Crystal	Space group	System	Theory	Remark	Result
amorphous 45.5TiO₂·40.9TeO₂·8.5Nb₂O₅·5.1Bi₂O₃	-	-	ML-r2SCAN with HSE06's shift	a learned potential made the glass; this method failed a lab check	estimated Tauc band gap 3.68 eV
TlAgMoCl₆	P2₁	-	ML-r2SCAN+U+rVV10	-	ΔEf -1.00 eV atom⁻¹
a-Ge₁₃Te₇Se₈₀	-	-	ML-r2SCAN with HSE06's shift	a learned potential made the glass; this method failed a lab check	estimated Tauc band gap 1.44 eV
cobalt monosilicide (100)/copper gallium diselenide (110) contact	-	-	ML-r2SCAN+rVV10 with HSE06 band edges	this method failed a lab check	Schottky barrier height for electrons 0.59 eV
SiSe₂	P2₁/c	point defect N_Se	ML-HSE06	further charges may be stable	(0/-1) charge transition level above the VBM 0.79 eV
Ba₂PaP₃	C2/c	-	ML-r²SCAN	-	ion-clamped dielectric constant (r²SCAN) 11.0
barium zincate (10-10)/CuBS₂ (110) interface	-	-	ML-r2SCAN+rVV10	this method failed a lab check	interfacial work of separation 1.20 J/m²
ZnIn₂Ga₃As₅S	P-1	-	ML-r²SCAN	-	estimated bandgap energy 0.65 eV
Ca₃LaGa₆Bi₄	P4/mmm	-	ML-r²SCAN	-	compression modulus 44.7 GPa
Ca₂Sc₂AsPS₂	P2₁/c	-	ML-r²SCAN	-	estimated bandgap energy 0.11 eV
ZnPbSbN	P21/m	-	ML-r²SCAN	-	compression modulus 36.9 GPa
Dy₂MgAs₄	P-4m2	(111) face	ML-r2SCAN+rVV10	-	surface energy 0.94 J/m²
amorphous 40HfO₂·25.9CaO·25.9TiO₂·8.1Al₂O₃	-	-	ML-r2SCAN with HSE06's shift	a learned potential made the glass; this method failed a lab check	estimated Tauc band gap 4.52 eV
FrCsRbF₃	Cm	(112) face, from the bulk band edges	ML-HSE06	-	VBM depth below vacuum 6.41 eV
Ba₂O₂S₅	P-1	-	ML-r2SCAN+rVV10	-	ΔEf -1.62 eV atom⁻¹
PBS₃	Cmc2₁	-	ML-HSE06+D3	-	estimated bandgap energy 2.01 eV
AgMgLiO₄	Cmcm	point defect Li_Mg	ML-HSE06	further charges may be stable	(+1/0) charge transition level above the VBM 0.37 eV
Cs₂MnCoCuGeS₅	Fddd	-	ML-r²SCAN	-	mh 6.9 m₀
monolayer α-In₂Se₃ (octahedral indium down)/niobium carbide (100)	-	-	ML-r2SCAN+rVV10	-	unrelaxed interfacial cleavage energy 0.87 J/m²
Ac₆TaO₁₂	R-3	(21-34) face	ML-r²SCAN	-	electron work function 4.55 eV
Mo3Sb2O12	Pbcn	-	ML-r²SCAN	-	compression modulus 18.8 GPa
BaGa₁₂O₁₉	P6₃/mmc	neutral point defect V_Ga, μ_Ga at the Ga-rich limit	ML-r²SCAN	-	E_f 8.53 eV
BaAgTeF	P4/nmm	-	ML-r²SCAN	-	low-frequency dielectric constant 13.1
TiRe (110)/ruthenium (0001) interface	-	-	ML-r2SCAN+rVV10	this method failed a lab check	interfacial work of separation 6.01 J/m²